Calculated results with some random noise added

Formula	Case	Method	Binding energy (attraction positive) for Ge_Si(0) + Mg_Si(-1) → Ge_Si–Mg_Si(-1) [eV]
4H-SiC	Ge_Si-Mg_Si pair	approximate HSE06	-0.2